Estimated by a model fitted to DFT

Within ML-r²SCAN+rVV10, α-B6O(0001) covered by orthorhombic Al4CO4(110) is found to have a W_sep of 2.1 J m-2.
Within ML-r²SCAN+rVV10, hexagonal BeO(10-10) covered by hexagonal Zn(10-10) (remark: this method failed a lab check: work of separation) is found to have a W_sep of 0.6 J m-2.
Within ML-r²SCAN+rVV10, P21/c SrBiO3(10-1) on F-43m ScNiSb(110) is found to have a W_sep of 3.1 J m-2.
I4/mcm V5Si3(110) on Pm-3m ErMg(110) was studied in ML-r²SCAN+rVV10, where its W_sep equals 3 J m-2.
Within ML-r²SCAN+rVV10, cubic LaMg(110) covered by hexagonal TaSi2(10-10) is found to have a W_sep of 2.9 J m-2.
rhombohedral Bi3Se4(0001) covered by orthorhombic YSi(001) was studied in ML-r²SCAN+rVV10, where its W_sep equals 1.3 J m-2.
orthorhombic YSi(010) covered by cubic LuPd(110) was studied in ML-r²SCAN+rVV10, where its W_sep equals 1.7 J m-2.
Within ML-r²SCAN+rVV10, cubic PdCu3(100) covered by orthorhombic Pd7Se4(010) is found to have a W_sep of 2.5 J m-2.
Within ML-r²SCAN+rVV10, cubic antiperovskite Na3OCl(110) covered by orthorhombic La3TaO7(001) is found to have a W_sep of 1 J m-2.
cubic BaSe(100) covered by tetragonal TeO2(101) was studied in ML-r²SCAN+rVV10, where its W_sep equals 0.7 J m-2.
Within ML-r²SCAN+rVV10, tetragonal TaAs(001) covered by tetragonal HfH2(101) is found to have a W_sep of 3.4 J m-2.
Within ML-r²SCAN+rVV10, orthorhombic BaPdS2(110) covered by CsCl-type VTc(111) (remark: this method failed a lab check: work of separation) is found to have a W_sep of 2.4 J m-2.
Within ML-r²SCAN+rVV10, cubic CdS(100) covered by hexagonal Sc2O2S(0001) is found to have a W_sep of 0.4 J m-2.
Within ML-r²SCAN+rVV10, tetragonal YSi2(103) covered by B2 ThTe(100) is found to have a W_sep of 3.1 J m-2.
hexagonal CaP(10-10) covered by orthorhombic Sr2Nb2O7(010) was studied in ML-r²SCAN+rVV10, where its W_sep equals 1.1 J m-2.
MgCu2-type ScNi2(111) covered by monoclinic Nb6C5(110) was studied in ML-r²SCAN+rVV10, where its W_sep equals 3.7 J m-2.
trigonal MgBr2(0001) covered by rhombohedral AgScO2(01-12) was studied in ML-r²SCAN+rVV10, where its W_sep equals 0.3 J m-2.
Within ML-r²SCAN+rVV10, Ir(111) on Sn-ended SrSnO3(010) (orthorhombic perovskite structure) (remark: this method failed a lab check: a work of adhesion's change between two substrates) is found to have a W_sep of 2.1 J m-2.
hexagonal TaB2(10-11) covered by CrSi2-type TaGe2(0001) was studied in ML-r²SCAN+rVV10, where its W_sep equals 3.1 J m-2.
Within ML-r²SCAN+rVV10, orthorhombic Ir3Si4(100) covered by monoclinic MoO2(10-1) is found to have a W_sep of 2.1 J m-2.
tetragonal Cu2CdSnS4(001) covered by CuAu-I-type MnPt(001) was studied in ML-r²SCAN+rVV10 (remark: this method failed a lab check: work of separation), where its W_sep equals 2.3 J m-2.
I4/mmm SrGa4(112) on Fd-3m LaMg2(100) was studied in ML-r²SCAN+rVV10, where its W_sep equals 1.9 J m-2.
tetragonal CaMoO4(101) covered by cubic HgF2(111) was studied in ML-r²SCAN+rVV10, where its W_sep equals 0.9 J m-2.
Within ML-r²SCAN+rVV10, B2 TbZn(100) covered by anti-ThCr2Si2-type Gd2BiO2(001) is found to have a W_sep of 2.6 J m-2.